This document contains no calculations or measurements, only machine-learned estimates of what each named method would give. Some random noise has been added.

According to ML-predicted r2SCAN, the segregation energy (minimum dopant energy over interface sites minus its energy within the semiconductor) for the N_Si substitutional defect located at the Si(110)/IrSi (MnP type) boundary (remark: an idealized interface) equals -1.56 eV.
Question: For a single F interstitial placed at the TiIr-on-Ge(001) interface (remark: an idealized interface), what is the interfacial segregation energy (energy at the preferred interface site, taking the semiconductor interior as zero) in ML-predicted r2SCAN? Answer: about -1.50 eV.
Here the best-site segregation energy for an extra Na atom between lattice sites at the SiGe(001) face beneath a layer of V3Si (remark: an idealized interface) is given by ML-predicted r2SCAN as about -0.5 eV.
Within ML-predicted r2SCAN, the segregation energy (energy change on moving the dopant from inside the semiconductor to its most stable interface site) for the Na interstitial placed at the Sr5Ge3 (relaxed from COD 8101451)-on-Ge(110) interface (remark: an idealized interface) comes to -0.7 eV.
The table lists the ML-predicted r2SCAN segregation energy for substitutional Al at the Pt/Si(001) interface (remark: an idealized interface) as -1.70 eV.
The ML-predicted r2SCAN value of the interfacial segregation energy for substitutional As on the Si site sitting between the TaB2 (AlB2 type) film and the Si(001) surface (remark: an idealized interface) is -0.7 eV.
For one vanadium atom in an interstitial position at the boundary between SiGe(001) and a film of Yb3Ge5 (remark: an idealized interface), we find the ML-predicted r2SCAN segregation energy to be -1.5 eV.
The ML-predicted r2SCAN data give the minimum segregation energy (interface minus semiconductor interior, at the most favourable site) for Mo at an interstitial site where Cd (hcp) meets Si(110) (remark: an idealized interface) as -0.9 eV.
For the bulk-to-interface segregation energy for a single C interstitial at the Si(111) face beneath a layer of Ir (remark: an idealized interface), the ML-predicted r2SCAN value is -2.4 eV.
The segregation energy per atom (most stable interface position minus a position inside the semiconductor) for Au at an interstitial site located at the Si(001)/amorphous Ta0.7La0.3O2.2 boundary (remark: an idealized interface; a learned potential made the glass), according to ML-predicted r2SCAN, is -1.08 eV.
In the case of substitutional S on the Si site at the interface of SiGe(110) with an overlayer of ZrVSi (remark: an idealized interface), the dopant segregation energy from ML-predicted r2SCAN is about -3.6 eV.
ML-predicted r2SCAN puts the best-site segregation energy (interface minus semiconductor interior) for B occupying one Si site at the interface that Si(001) forms with Nb3Pt (remark: an idealized interface) at -1.3 eV.
The segregation energy (best interface site versus semiconductor bulk, negative values favour pile-up) obtained with ML-predicted r2SCAN for one P atom in place of a host Si atom at the buried interface of Ni3Ge-covered SiGe(001) (remark: an idealized interface) is about -1.3 eV.
With exchange and correlation described by ML-predicted r2SCAN, the segregation energy (final minus initial energy as the dopant leaves the semiconductor interior for the best interface site) for interstitial Ni at the Si(110) face beneath a layer of ScGe (remark: an idealized interface) is about -2.2 eV.
The ML-predicted r2SCAN interface segregation energy (lowest-energy interface site minus semiconductor bulk site) for an interface between ScNiGa2 and Si(001) containing the B interstitial (remark: an idealized interface) is -3.9 eV.
